{"compound": "Ba3GeTe4", "space_group": "Pmn21", "method": "ML-r2SCAN+rVV10 shifted to the HSE06 gap", "refractive index at 589 nm": 2.9}
{"compound": "SrCu2Au3", "space_group": "P-3", "method": "ML-r2SCAN", "interband ε2 (1 eV)": 34}
{"compound": "monoclinic Na2CaSr(PO4)2", "space_group": "P2_1/c, #14", "method": "ML-r2SCAN", "distance to the next conduction band [eV]": 0.8}
{"compound": "Sr2Nb2O7 (010)/MgAl2C2 (10-11)", "method": "ML-r2SCAN+rVV10", "interface dipole [eV]": -0.3}
{"compound": "rhombohedral W2OsC", "space_group": "R-3m, #166", "method": "ML-r2SCAN", "sunlight absorbed by an opaque piece [%]": 37}
{"compound": "monoclinic Nb3TaO10", "space_group": "P2_1/c, #14", "method": "ML-HSE06", "predicted least direct gap [eV]": 4.1}
{"compound": "MgCuAu2", "space_group": "F-43m", "method": "ML-r2SCAN", "volume [Å³/atom]": 16}
{"compound": "monoclinic Ce2W2Si2C", "space_group": "C2/m, #12", "method": "ML-r2SCAN", "largest atomic moment [μB]": 0.7}